To the reader: each result here is what a machine-learned model estimates the named functional would give, not a calculation or measurement. Some random noise has been added.

At the ML-r2SCAN level, the interface segregation energy for a single Ag interstitial in the interfacial region of ZrGe/Si(001) (remark: an idealized interface) is -3.2 eV.
The work of separation after relaxation that ML-r2SCAN assigns to Sr(111) bonded to TaN-ended Ta2N(-12-11) (ε-Fe2N structure) with 4.9 atoms/nm² of S in between (remark: not checked against measurements) is 1.41 J/m2.
Modelling the Ni_i defect at the SiGe(001) face beneath a layer of Cr (remark: an idealized interface) with ML-r2SCAN, one finds that the solute segregation energy (energy with the dopant at its preferred interface site less that with it in the semiconductor) is about -1.65 eV.
With exchange and correlation described by ML-HSE06, the defect-defect binding energy for the nearest-neighbour pair of N at an interstitial site and one Re atom in place of a host Al atom in LaAlO3 (R-3c) (remark: all defects neutral) is 2.2 eV.
Our ML-HSE06 estimate of the defect binding energy (pair and separate parts all uncharged, positive means bound) for the first-neighbour pair formed by a single Sr atom replacing Si and Co at an interstitial site in silicon is 2.36 eV.
The table lists the ML-r2SCAN+rVV10 film-substrate work of separation (including relaxation, with the impurity remaining on the surface where it is more stable) for the Cu(001)/rock salt-type TaN(001) interface after the addition of 12.5 atoms of N per square nanometre (remark: this method has passed no lab check, and failed one on pairs that react) as about 2.3 J/m2.
The entry for the first-neighbour pair formed by the Ca_Ge substitutional defect and the Ca-on-Ge substitution in SiGe records the ML-HSE06 neutral-pair binding energy (positive when the pair is more stable than its separate neutral parts) as 1.96 eV.
Note that the ML-r2SCAN+rVV10 relaxed work of separation (cost per unit area of detaching the film, with the impurity on the more favourable face) for Os(0001) on Nb2O5(111) (B-type pentoxide structure) with 9.9 atoms of C per square nanometre between them (remark: this method failed a lab check: a work of adhesion's change between two substrates) is about 1.58 J/m².
Property: work of separation after relaxation; system: α-MoB-type MoB(112) coated with Pd(111), with 2.6 Ti atoms per square nanometre at the boundary (remark: this method has passed no lab check, and failed one on pairs that react); ML-r2SCAN+rVV10 value: 3.7 J/m².
The value we adopt for the ML-HSE06 pairing energy (isolated neutral defects minus neutral pair, positive if bound) of the first-neighbour pair formed by As at a site normally held by Si and O occupying one Si site in SiGe is about 0.77 eV.
Result for the Ru(0001)/PdCoO2(01-12) (delafossite structure) junction incorporating 7.3 atoms/nm² of Cl (remark: not checked against measurements), ML-r2SCAN level, relaxed work of separation: about 0.1 J/m2.
For the Au(001)/O-ended delafossite-type PtCoO2(0001) interface with 11.0 atoms/nm² of Cl (remark: not checked against measurements), the relaxed work of separation expected from ML-r2SCAN is 0.17 J/m².
Q: What is the ML-r2SCAN best-site segregation energy for the Ti_i defect at the Si(001) face beneath a layer of RhGe (remark: an idealized interface)? A: -1.98 eV.
The binding energy that ML-HSE06 assigns to the nearest-neighbour configuration of H at an interstitial site and B occupying one Si site in SiGe (F-43m) (remark: all defects neutral) is 1.8 eV.
